FePt2.55Cd0.45 has an ML-estimated shear modulus μ of 71 GPa at room temperature.